Estimated by a model fitted to DFT

With ML-predicted r2SCAN+rVV10, we obtain for Ca(111) on IrO2(110) (rutile structure) (remark: this method has passed no lab check, and failed one on pairs that react) a work of separation of 4.51 J/m².
With ML-predicted r2SCAN+rVV10, we obtain for Sr$_3$Ti$_2$O$_7$(001) on a Cu$_3$TaS$_4$(100) substrate a work of separation of 1.02 J/m².
Calculations on TaNi$_2$(110) on a ScN(100) substrate with ML-predicted r2SCAN+rVV10 (remark: this method failed a lab check: work of separation) yield a work of separation of 2.32 J/m².
Calculations on Pd$_4$S(001) on a NaI(100) substrate with ML-predicted r2SCAN+rVV10 (remark: this method failed a lab check: work of separation) yield a work of separation of 0.86 J/m².
With ML-predicted r2SCAN+rVV10, we obtain for BaAg$_5$(11$\bar{2}$1) on a TiTc(110) substrate a work of separation of 2.24 J/m².
With ML-predicted r2SCAN+rVV10, we obtain for Pm-3m LuMg(110) on I4/mmm TiAl3(001) a work of separation of 2.87 J/m².
With ML-predicted r2SCAN+rVV10, we obtain for P-42m AgIn5Se8(001) on Fd-3m Ge(110) a work of separation of 0.56 J/m².
Calculations on TiN(001)/ZrO$_2$(110) (polar orthorhombic hafnia type) with ML-predicted r2SCAN+rVV10 (remark: this method failed a lab check: a work of adhesion's change between two substrates) yield a work of separation of 1.32 J/m².
With ML-predicted r2SCAN+rVV10, we obtain for cubic TaN(100) on a SrGeO$_3$(10$\bar{1}$) substrate (remark: this method failed a lab check: work of separation) a work of separation of 1.07 J/m².
With ML-predicted r2SCAN+rVV10, we obtain for tetragonal Ta2B(101) on an orthorhombic perovskite LaCrO3(100) substrate (remark: this method failed a lab check: work of separation) a work of separation of 3.22 J/m².
With ML-predicted r2SCAN+rVV10, we obtain for Ta(111) on a hexagonal MoTe$_2$(0001) substrate (remark: this method failed a lab check: work of separation) a work of separation of 1.42 J/m².
With ML-predicted r2SCAN+rVV10, we obtain for Ca$_3$VN$_3$(010) on a Ba$_5$Nb$_4$O$_{15}$(0001) substrate a work of separation of 1.02 J/m².
Calculations on Ir(100) on a Ta$_2$B(101) substrate with ML-predicted r2SCAN+rVV10 yield a work of separation of 6.26 J/m².
With ML-predicted r2SCAN+rVV10, we obtain for hexagonal La(0001) on a Sr(10$\bar{1}$1) substrate a work of separation of 1.15 J/m².
With ML-predicted r2SCAN+rVV10, we obtain for Be(0001) on a Bi$_2$S$_3$(100) substrate (remark: this method failed a lab check: work of separation) a work of separation of 0.63 J/m².
With ML-predicted r2SCAN+rVV10, we obtain for MnPt(001) on an AlInAs$_2$(001) [zincblende (100)] substrate (remark: this method failed a lab check: work of separation) a work of separation of 2.01 J/m².
With ML-predicted r2SCAN+rVV10, we obtain for SiO$_2$(101) [P4$_1$2$_1$2] on a Fe$_2$O$_3$(0001) substrate a work of separation of 1.21 J/m².
Calculations on SnSb$_2$Te$_4$(0001) on an AgScO$_2$(0001) substrate with ML-predicted r2SCAN+rVV10 yield a work of separation of 1.04 J/m².
With ML-predicted r2SCAN+rVV10, we obtain for Ba(110)/delafossite-type PtCoO$_2$(11$\bar{2}$0) (remark: this method has passed no lab check, and failed one on pairs that react) a work of separation of 2.52 J/m².
Calculations on I4/mcm Hf2Si(101) on I4/mmm Y2BiO2(103) with ML-predicted r2SCAN+rVV10 yield a work of separation of 1.98 J/m².
Calculations on NbTe$_2$(20$\bar{1}$) on a ZrTe(11$\bar{2}$0) substrate with ML-predicted r2SCAN+rVV10 yield a work of separation of 1.19 J/m².
Calculations on Fm-3m ScSe(100) on Pnnm PtGe2(110) with ML-predicted r2SCAN+rVV10 yield a work of separation of 1.42 J/m².
With ML-predicted r2SCAN+rVV10, we obtain for ZrN(100) on a Cr$_3$Si(110) substrate a work of separation of 3.73 J/m².
With ML-predicted r2SCAN+rVV10, we obtain for Ti$_3$Al(0001) on an AlTi$_4$N$_3$(0001) substrate a work of separation of 4.88 J/m².
With ML-predicted r2SCAN+rVV10, we obtain for NiTe$_2$(0001) on a Sb(0001) substrate a work of separation of 0.37 J/m².
With ML-predicted r2SCAN+rVV10, we obtain for Al(100) on a Co$_2$MnSi(111) substrate a work of separation of 4.3 J/m².
Calculations on Pb(100) on a MgCO$_3$(10$\bar{1}$4) substrate with ML-predicted r2SCAN+rVV10 (remark: this method failed a lab check: work of separation) yield a work of separation of 0.31 J/m².
With ML-predicted r2SCAN+rVV10, we obtain for Hf(10$\bar{1}$0) on a SrS(100) substrate (remark: this method failed a lab check: work of separation) a work of separation of 1.3 J/m².
Calculations on Pb(100) on a BaNb$_4$O$_6$(001) substrate with ML-predicted r2SCAN+rVV10 yield a work of separation of 0.76 J/m².
With ML-predicted r2SCAN+rVV10, we obtain for YSi(001) on a Rh(111) substrate a work of separation of 3.75 J/m².
Calculations on tetragonal MoO$_2$(100) on a LiB$_3$O$_5$(100) substrate with ML-predicted r2SCAN+rVV10 (remark: this method failed a lab check: work of separation) yield a work of separation of 1.22 J/m².
Calculations on I4mm BaSrTi2O6(100) [perovskite (110)] on Pnma CaSnO3(001) with ML-predicted r2SCAN+rVV10 yield a work of separation of 2.75 J/m².